Machine-learning estimates, not calculations

monoclinic HfO2 in P2_1/c, vacancy–Te complex (V_O–Te_O)
functional: estimated HSE06 hybrid DFT
remark: shallow levels aren't counted
trap level Et − Ev (+2/+1): 4.14 eV